Properties predicted by machine learning for known or invented materials (not calculations):

At the ML-r2SCAN level, Zr4CN (space group C2/m) shows an intraband plasma frequency of 3.47 eV.

According to ML-r²SCAN+rVV10 with HSE06 band edges, the rhenium(10-10)–1L-WSe2 interface (remark: this method failed a lab check) has a barrier height ΦBn of 0.75 eV.

According to ML-r2SCAN, crystalline Ti3HfN4 on amorphous ZrO2 (remark: a learned potential made the glass) has a work of separation with slabs frozen at the interface geometry of 2.23 J/m^2.

At the ML-r2SCAN level, InPa3N6 (space group Cmc2_1) shows an εs of 35.7.

At the ML-r2SCAN level, a pair of Sr_Ni and Ni_Sr antisite defects in SrNi3Ge2 (space group C2/m) (charge: 0) shows an energy cost of swapping two nearby atoms of 3.42 eV.

At the ML-HSE06 + SOC level, gallium nitride/In0.0625Al0.1875Ga0.75N, coherently strained to (0001)-oriented AlN (remark: this method failed a lab check) shows a barrier height for electrons going from GaN to In0.0625Al0.1875Ga0.75N of -0.01 eV.

At the ML-r2SCAN level, Hf2Zr3ScN3 (space group P4mm) shows an intraband plasma frequency of 3.88 eV.

According to ML-r2SCAN, the (221) surface of Ti3Al2S (space group P4132) has a surface energy of 1.83 J/m^2.

According to ML-r²SCAN+D3, non-crystalline Ge0.21Te0.13Se0.66 (remark: a learned potential made the glass) has an estimated Eg excluding tail states of 1.57 eV.

According to ML-r²SCAN with hybrid band edges, the interface between amorphous Nd0.6Sc0.4O1.29N0.14 and 4H-SiC (remark: a learned potential made the glass; this method failed a lab check; 4f levels left out) has a conduction band discontinuity (Nd0.6Sc0.4O1.29N0.14 relative to 4H-SiC) of 0.12 eV.

According to ML-r2SCAN, SiV4Te4S4 (space group F-43m) (remark: without LO-TO splitting) has an ω_max(Γ) of 442 cm^-1.

According to ML-RPBE, the Sc3GeN (130) surface (space group Cmcm) has a ΔE_H (RPBE) of -1.09 eV.

At the ML-r²SCAN+rVV10 with HSE06 band edges level, titanium nitride (001)/tin dioxide (101) shows a barrier height ΦBn of -0.41 eV.

According to ML-r²SCAN+rVV10, the ruthenium aluminide (110)–1L-MoS2 interface has an unrelaxed interfacial cleavage energy of 1.64 J/m^2.

According to ML-r2SCAN, amorphous Ga14Sb8Se78 (remark: a learned potential made the glass) has a low-frequency dielectric constant of 13.7.

According to ML-r2SCAN, Y2Pt2Al (space group C2/c) has an intraband plasma frequency of 3.01 eV.

At the ML-r2SCAN level, crystalline W3TaN4 on top of amorphous hafnium oxide (remark: a learned potential made the glass; this method failed a lab check) shows an eWF of 4.75 eV.

At the ML-r2SCAN level, NbSn3 (space group P4_2/mnm) shows an intraband plasma frequency of 2.38 eV.

According to an ML model of a dielectric-dependent hybrid + SOC, La0.5Y0.5Ga0.25Sc0.75O3/Sr0.5Ca0.5Sn0.25Ti0.75O3 on Ca0.5Pb0.5HfO3(001) (remark: this method failed a lab check) has a barrier height for holes going from La0.5Y0.5Ga0.25Sc0.75O3 to Sr0.5Ca0.5Sn0.25Ti0.75O3 of -0.01 eV.

At the ML-r2SCAN level, NiGe4 (space group P4/mmm) shows an average linear thermal expansion coefficient at 300 K of 16.0 10⁻⁶/K.

At the ML-LDA level, the Rb2HgSiO4 (11-1) surface (space group C2/m) shows an ionization potential of 4.54 eV.

According to ML-r2SCAN, a film of NbIr3 on diamond(110) has an interfacial energy of 4.62 J/m^2.

According to ML-r²SCAN+rVV10, non-crystalline Ge0.25Si0.16C0.18Te0.41 (remark: a learned potential made the glass) has an elastic modulus of 36.8 GPa.

According to ML-r²SCAN+rVV10, CdZnSe2 (space group Cm) (at 300 K) has an isotopically pure lattice thermal conductivity of 5.1 W m⁻¹ K⁻¹.